## amorphous Ca₀.₅₄Zr₀.₄₆Ox
ML-r2SCAN+rVV10 results
remark: a learned potential made the glass
modulus of elasticity in tension: 97 GPa

## interface between ScRh and 3C-SiC (001)
ML-DFT-r2SCAN results
interfacial energy: 1.32 J m-2

## monoclinic CuYO₄ [C2/c, #15]
ML-r2SCAN+U results
bulk modulus B0: 132 GPa

## amorphous silicon aluminum oxynitride (Si₀.₅₄Al₀.₄₆O₁.₃₅₄N₀.₂₇₇)
ML-r2SCAN+rVV10 results
remark: a learned potential made the glass
formation energy relative to the pure elements: -2.68 eV per atom

## rhombohedral Na₂AgBiBr₆ [R3, #146]
ML-r2SCAN+rVV10 results
hole eff. mass: 1.74 m_0

## monolayer h-BN/iridium (110) interface
ML-r2SCAN+rVV10 with HSE06 band edges results
remark: this method failed a lab check
n-type SBH: 2.42 eV

## amorphous Y–P–Se (14 at.% Y, 6 at.% P and 80 at.% Se)
ML-r2SCAN+rVV10 results
remark: a learned potential made the glass
volumetric mass density: 4.42 g/cm3

## amorphous SiCNH (atomic ratio Si:C:N:H = 21:10:29:40, 1.944 g/cc)
ML-r2SCAN+rVV10 results
remark: a learned potential made the glass
modulus of elasticity in tension: 81 GPa